Surrogate-model predictions

* rutile IrO2(100)/rhombohedral Bi(01-12): surrogate r2SCAN+rVV10 interface separation energy 1.69 J/m^2